These calculated values have been blurred a little, so none is exact

At the approximate HSE06 level, substitutional C on the As sublattice next to interstitial Li in zinc-blende GaAs (F-43m) shows a binding energy for all-neutral constituents of 1.78 eV.
According to approximate HSE06, the Si_Zn-V_Zn pair in wurtzite ZnO has a reaction energy gain for Si_Zn(+2) + v_Zn(-2) → Si_Zn–v_Zn(0) of 2.06 eV.
At the approximate HSE06 level, a complex of a vacancy on the Zn sublattice and substitutional P on the Te site at nearest-neighbour separation in zinc-blende ZnTe (remark: P_Te–v_Zn can rearrange into a lower defect) shows a reaction energy gain for P_Te(-1) + v_Zn(-1) → P_Te–v_Zn(-2) of -0.08 eV.
According to approximate HSE06, the C_O-N_O complex in polar orthorhombic HfO2 has a reaction energy gain for C_O(-2) + N_O(-1) → C_O–N_O(-3) of -0.76 eV.
According to approximate HSE06, C on O's site next to Zn on Ga's site in β-Ga2O3 (remark: the host may rearrange around C_O–Zn_Ga(+5); C_O–Zn_Ga(+5) may not be converged; C_O(+5) may not be converged) has a binding energy for E_F pinned at the host's own trapped hole's level of 3.97 eV.
According to approximate HSE06, Si on the Ge sublattice and a single Ge vacancy side by side in quartz-type GeO2 (remark: Si_Ge–v_Ge(-4) may not be converged; Si_Ge–v_Ge can rearrange into a lower defect; v_Ge(-4) may not be converged; v_Ge can rearrange into a lower defect) has a binding energy evaluated at the conduction band's bottom of -0.23 eV.
At the approximate HSE06 level, a H_i interstitial beside the oxygen vacancy in θ-Al2O3 (remark: the atom fills the vacancy) shows a binding energy (attraction positive) for v_O(0) + H_i(+1) → v_O–H_i(+1) of 1.62 eV.
At the approximate HSE06 level, B on Al's site next to Si on Al's site in 2H-AlN shows a binding energy for B_Al(0) + Si_Al(+1) + e⁻ → B_Al–Si_Al(0) of 0.39 eV.
At the approximate HSE06 level, a F_i interstitial beside a C_Si substitution in α-quartz SiO2 (P3221) (remark: C_Si–F_i(0) can rearrange into a lower defect; C_Si–F_i can rearrange into a lower defect; F_i can rearrange into a lower defect) shows a binding energy (positive if they attract) (Fermi level at mid-gap) of -0.66 eV.
At the approximate HSE06 level, Ti on the Hf sublattice and the Ga-on-Hf substitution on neighbouring sites in HfZrO4 (Pc) (an ordered alloy) shows a charge-neutral pair binding energy of 0.21 eV.
At the approximate HSE06 level, Ta on Sn's site next to Zn on Sn's site in rutile SnO2 shows a E_B (neutral) of 3.05 eV.
According to approximate HSE06, the As_Si substitutional defect immediately neighbouring one As atom in place of a host Si atom in 4H-SiC (P63mc) (remark: a level of As_Si–As_Si(0) may be missing) has a binding energy of the neutral pair of -0.28 eV.
At the approximate HSE06 level, Be in place of one In atom paired with an In vacancy in zinc-blende InP (remark: Be_In–v_In(0) can rearrange into a lower defect; the host may rearrange around Be_In–v_In(0); Be_In–v_In can rearrange into a lower defect; v_In(0) can rearrange into a lower defect; the host may rearrange around v_In(0); v_In can rearrange into a lower defect) shows a binding energy (positive if they attract) (between neutral defects) of 2.24 eV.
At the approximate HSE06 level, an Y vacancy paired with an extra, interstitial H atom in bixbyite Y2O3 shows a binding energy (positive if they attract) (Fermi level at mid-gap) of 1.63 eV.
At the approximate HSE06 level, interstitial H and O at a site normally held by N side by side in h-BN shows a charge-conserving binding energy for O_N(+1) + H_i(0) → O_N–H_i(+1) of 0.1 eV.
At the approximate HSE06 level, the Cl_Se-V_Zn pair in zinc-blende ZnSe (remark: the host may rearrange around Cl_Se–v_Zn(+1)) shows a complex binding energy for total charge +1 of 0.73 eV.